Estimates for ideal, clean interfaces

When R-3m Bi(0001) on P63/mmc CuS(0001) is calculated with surrogate r2SCAN+rVV10, the work of separation W_sep is 0.7 J m-2.

We ran surrogate r2SCAN+rVV10 on tetragonal Pt2Si (100) deposited on cubic HoMg (100) and found that its work of separation W_sep is 3.7 J m-2.

We ran surrogate r2SCAN+rVV10 on Pm-3m YbIn(100) on R-3m Sb(0001) and found that its work of separation W_sep is 1.4 J m-2.

We ran surrogate r2SCAN+rVV10 on tetragonal TaNi2 (112) deposited on GaSe (0001) [P6_3/mmc] (remark: this method failed a lab check: work of separation) and found that its work of separation W_sep is 1.1 J m-2.

We ran surrogate r2SCAN+rVV10 on Pnma NiSi(001) on P21212 Pd7Se4(100) and found that its work of separation W_sep is 2.9 J m-2.

We ran surrogate r2SCAN+rVV10 on Pm-3m ErMg(100) on P63/mmc LaSeF(10-10) (remark: this method failed a lab check: work of separation) and found that its work of separation W_sep is 1.7 J m-2.

When cubic ScAl3 (100) deposited on orthorhombic Cu3Al (021) is calculated with surrogate r2SCAN+rVV10, the work of separation W_sep is 2.7 J m-2.

We ran surrogate r2SCAN+rVV10 on Pm-3m ZrRh3(111) on P-3m1 SrMg2N2(0001) (remark: this method failed a lab check: work of separation) and found that its work of separation W_sep is 1.9 J m-2.

We ran surrogate r2SCAN+rVV10 on monoclinic TaSe3 (001) deposited on cubic YB6 (110) and found that its work of separation W_sep is 1.1 J m-2.

We ran surrogate r2SCAN+rVV10 on orthorhombic Cu3Ge (001) deposited on cubic AgBr (111) (remark: this method failed a lab check: work of separation) and found that its work of separation W_sep is 1 J m-2.

When cubic TiN (100) deposited on tetragonal Mo3B2 (201) is calculated with surrogate r2SCAN+rVV10, the work of separation W_sep is 2.3 J m-2.

When tetragonal AcOBr (001) deposited on orthorhombic BiCuS2 (001) is calculated with surrogate r2SCAN+rVV10, the work of separation W_sep is 0.3 J m-2.